Surrogate-model predictions

[ML-predicted r2SCAN+rVV10] Nb₄AlC₃(0001) [P6₃/mmc] deposited on MoSi₂(101) [I4/mmm]: work of separation = 4.3 J/m²
[ML-predicted r2SCAN+rVV10] CoPt(001) [P4/mmm] deposited on Al(100) [Fm3̄m]: work of separation = 5.02 J/m²
[ML-predicted r2SCAN+rVV10] Ni₃Ge(111) [Pm3̄m] deposited on YZn(100) [Pm3̄m]: work of separation = 3.37 J/m²
[ML-predicted r2SCAN+rVV10] AlN(0001)A [P6₃mc] deposited on K₃Sb(101̄0) [P6₃/mmc]: work of separation = 1.09 J/m²
[ML-predicted r2SCAN+rVV10] Mo(110) on Nb2C(01−11) (anti-CdI2 structure) (remark: this method has passed no lab check, and failed one on pairs that react): work of separation = 4.45 J/m²
[ML-predicted r2SCAN+rVV10] MnGa(001) [P4/mmm] deposited on AgInS₂(101) [I4̄2d] (remark: this method failed a lab check: work of separation): work of separation = 2.19 J/m²
[ML-predicted r2SCAN+rVV10] TiSi₂(010) (C49 structure)–Sc(0001) interface (remark: this method has passed no lab check, and failed one on pairs that react): work of separation = 3.29 J/m²
[ML-predicted r2SCAN+rVV10] Pd₂Si(112̄1) (Fe2P structure)–Pt(111) interface (remark: this method has passed no lab check, and failed one on pairs that react): work of separation = 3.86 J/m²
[ML-predicted r2SCAN+rVV10] Y₂C₃(110) [I4̄3d] deposited on LaInO₃(100) [Pnma] (remark: this method failed a lab check: work of separation): work of separation = 2.95 J/m²
[ML-predicted r2SCAN+rVV10] RhSi(111) [P2₁3] deposited on Cu₂SnTe₃(101) [Imm2]: work of separation = 1.91 J/m²
[ML-predicted r2SCAN+rVV10] I-4 Zr3Te(110) on R-3m KErS2(10-14) (remark: this method failed a lab check: work of separation): work of separation = 1.38 J/m²
[ML-predicted r2SCAN+rVV10] MoO₂(010) (tugarinovite structure)–Ca(001) interface (remark: this method has passed no lab check, and failed one on pairs that react): work of separation = 2.63 J/m²
[ML-predicted r2SCAN+rVV10] TmTl(100) [Pm3̄m] deposited on InPO₄(011) [Cmcm] (remark: this method failed a lab check: work of separation): work of separation = 3.7 J/m²
[ML-predicted r2SCAN+rVV10] Sn(110) [I4₁/amd] deposited on CsCl(100) [Pm3̄m] (remark: this method failed a lab check: work of separation): work of separation = 0.23 J/m²
[ML-predicted r2SCAN+rVV10] Zr₂Ni(101) [I4/mcm] deposited on FeSn(202̄1) [P6/mmm]: work of separation = 3.28 J/m²
[ML-predicted r2SCAN+rVV10] PbWO₄(001) (scheelite structure)–Mo(110) interface (remark: this method failed a lab check: a work of adhesion's change between two substrates): work of separation = 1.43 J/m²